Properties predicted by machine learning for materials that may not exist (not first-principles results).

With an ML model of a dielectric-dependent hybrid+SOC, we obtain for a PbHfO3/Ba0.5Pb0.5Zr0.5Sn0.5O3 heterostructure on KTaO3(001) (remark: this method failed a lab check) an electron barrier from PbHfO3 into Ba0.5Pb0.5Zr0.5Sn0.5O3 of 0.80 eV. Calculations on a LaLuO3/KNbO3 heterostructure on KNbO3(001) with an ML model of a dielectric-dependent hybrid+SOC (remark: this method failed a lab check) yield an electron barrier from LaLuO3 into KNbO3 of -3.97 eV. With an ML model of a dielectric-dependent hybrid+SOC, we obtain for β-Al1.5In0.5O3/β-Al0.5In0.25Ga1.25O3 on β-AlIn0.25Ga0.75O3(001) (remark: this method failed a lab check) an electron barrier from β-Al1.5In0.5O3 into β-Al0.5In0.25Ga1.25O3 of -0.59 eV. With an ML model of a dielectric-dependent hybrid+SOC, we obtain for a SrHfO3/La0.5Bi0.5Al0.25In0.75O3 heterostructure on K0.5Ag0.5NbO3(001) (remark: this method failed a lab check) an electron barrier from SrHfO3 into La0.5Bi0.5Al0.25In0.75O3 of -1.16 eV.